Neural-network predictions for known or invented materials

We ran ML-DFT (r2SCAN) on V2Co3Pt4 [C2/m] and found that its ħω_p is 3.4 eV.
When GaAs(100) with a ZnFe$_2$O$_4$(100) overlayer, fit 2 is calculated with ML-r2SCAN+rVV10 with HSE06 band edges, the valence band discontinuity ΔE$_v$ (positive if higher in ZnFe$_2$O$_4$) is -1.6 eV.
We ran ML-DFT (r2SCAN) on a (12$\bar{3}$2) slab of rhombohedral B$_7$AsP$_6$ [R3m, rhombohedral] and found that its γ$_{surf}$ is 2.1 J/m².
We ran ML-DFT (r2SCAN) on ScMnGaAu [F-43m] and found that its ħω_p is 4.6 eV.
We ran ML-DFT (r2SCAN) on orthorhombic Ca$_3$SbP$_3$N$_6$ [Ama2, orthorhombic] (at T = 300 K) and found that its κ$_{lat}$ without phonon-isotope scattering is 3.0 W m-1 K-1.
When rhombohedral Sc$_8$Fe$_3$Ag$_8$Au [R$\bar{3}$m, rhombohedral] is calculated with ML-DFT (r2SCAN), the shear modulus of elasticity is 31 GPa.
We ran ML-DFT (r2SCAN) on AlTl2InO4 [P31m] and found that its high-frequency dielectric constant ε$_∞$ is 5.3.
We ran ML-r2SCAN+rVV10 on trigonal Dy$_{15}$C$_6$Se$_4$Br$_{29}$ [P$\bar{3}$, trigonal] and found that its B$_0$ is 26 GPa.
When the interface of β-Ga$_2$O$_3$ with β-Al$_{0.75}$In$_{0.5}$Ga$_{0.75}$O$_3$ on a (010) β-Al$_{0.25}$In$_{0.5}$Ga$_{1.25}$O$_3$ substrate is calculated with an ML model of a dielectric-dependent hybrid + spin-orbit coupling (remark: this method failed a lab check), the conduction band discontinuity ΔE$_c$ (positive if higher in β-Al$_{0.75}$In$_{0.5}$Ga$_{0.75}$O$_3$) is 0.1 eV.
We ran ML-DFT (r2SCAN) on Sb in Ni at 900 K and found that its grain boundary segregation free energy is -0.7 eV.
We ran ML-r2SCAN+rVV10 with HSE06 band edges on monolayer α-In2Se3 (tetrahedral In down) on ZrTe2 (remark: this method failed a lab check) and found that its n-type Schottky barrier is 1.0 eV.
When a (121) slab of orthorhombic Rh$_3$Sn$_2$ [Pnma, orthorhombic] is calculated with ML-DFT (r2SCAN), the work function φ is 4.6 eV.